Surrogate-model predictions

zinc-blende GaAs in F-43m, Al-vacancy pair (Al_Ga–Vac_As)
functional: ML-HSE06 hybrid DFT
binding energy of the complex (neutral defects, positive if bound): 0.25 eV

2H-MoS2, Ca-Ta pair (Ca_Mo–Ta_Mo)
functional: ML-predicted HSE06 hybrid DFT
binding energy of the complex ((Ca_Mo-Ta_Mo)^{0} formed from Ca_Mo^{0} + Ta_Mo^{-} + h⁺, positive if bound): 0.46 eV